orthorhombic Cr3Rh2Pd3 intermetallic (Immm)
functional: ML-DFT (r2SCAN)
imaginary dielectric function ε_2 (interband only) at 0.5 eV: 113